Calculated results with some random noise added

approximate HSE06 predicts that a nearest-neighbor La_Hf–Sn_Hf pair in m-HfO2 has a binding energy for neutral defects (positive = bound) of 0.55 eV.